Rough figures, taken from calculations and perturbed at random.

What does approximate HSE06 with spin–orbit coupling (Ansatz) give for the shift of the electron barrier of substitutional C on Si site 2 (2 Ge and 2 Si neighbors) in layer 4 of the a-Ti0.62(Si,Ge)0.38/Si0.5Ge0.5 interface (sample 1)? 0.12 eV.
The approximate hybrid DFT (HSE06) result for the metastable transition level above valence band (+1/0) of an O-on-N antisite complexed with H in an interstitial position in sinoite (disilicon dinitride oxide) is about 0.72 eV.
Approximate DFT (r2SCAN) | a N-for-O substitution in IGZO (P2/m, alloy in an ordered configuration) | transition level above valence band (0/-1) | 1.89 eV
If approximate hybrid DFT (HSE06) is used for a S-for-O substitution complexed with a Ta-for-Hf substitution in monoclinic hafnia (P2_1/c) (remark: S_O–Ta_Hf(+5) may not be converged; the host may rearrange around S_O–Ta_Hf(+5); a level of S_O–Ta_Hf may be missing), the resulting transition level below conduction band (+5/+3) is 4.8 eV.
Next is substitutional C on the N site at the Al0.25Ga0.75N/GaN(0001) interface (2.85×10¹⁴ cm⁻²), where approximate DFT (r2SCAN) puts the segregation energy (from the interior of GaN) at -0.01 eV.
Entry for Ga at a substitutional site complexed with Mn in an interstitial position in diamond cubic silicon (Fd-3m): approximate hybrid DFT (HSE06) binding energy (positive if they attract) (Ga_Si(-1) + Mn_i(+1) → Ga_Si–Mn_i(0)) = about 1.08 eV.
According to approximate hybrid DFT (HSE06), the transition level above valence band (+1/-1) for a Mg-for-Ti substitution complexed with a Nb-for-Ti substitution in anatase titania (I4_1/amd) (remark: the host may rearrange around Mg_Ti–Nb_Ti(+1)) equals about 1.36 eV.
The approximate hybrid DFT (HSE06) number for the conduction band offset (Al0.5Ga0.5As less GaAs) of the Al0.5Ga0.5As/GaAs(001) heterojunction is 0.32 eV.
With the approximate hybrid DFT (HSE06) functional, the binding energy (positive if they attract) (Fermi level at the conduction band's bottom) for a Si-for-B substitution complexed with a vacant B site in hexagonal boron nitride (remark: Si_B–v_B(-3) may not be converged; v_B(-3) may not be converged; v_B can rearrange into a lower defect) works out to about 0.3 eV.
The approximate hybrid DFT (HSE06) functional places the binding energy (positive if they attract) (Fermi level at mid-gap) for a Zn-for-Ga substitution complexed with a vacant O site in monoclinic gallium(III) oxide at about 1.83 eV.
Approximate DFT (r2SCAN) predicts the shift of the band offsets (GaP less Si) for substitutional C on the Si site at the GaP/Si(001) interface (0.84×10¹⁴ cm⁻²) to be 0.02 eV.
Method: approximate hybrid DFT (HSE06); property: segregation energy (from the interior of Si); structure: interstitial copper at the interface of germanium grown on (110)-oriented silicon (1.59×10¹⁴ cm⁻²) (remark: another sort of site lies lower); value: 0.00 eV.
For diffusion of interstitial Ta in indium(III) oxide (Ia-3, bixbyite, q = +5) (remark: In r2SCAN a form with the displaced host atom further from the guest, or the host further rearranged, lies up to 1.2 eV below the lowest compact form), approximate DFT (r2SCAN) gives the migration barrier (in all three dimensions) as about 1.9 eV.
